Formula  Symmetry  Functional  Electronic permittivity
monoclinic Bi$_2$W$_3$S$_{12}$  C2/c  ML-r2SCAN meta-GGA  8
orthorhombic Ge$_7$Se$_8$  Amm2  ML-HSE06 hybrid DFT  15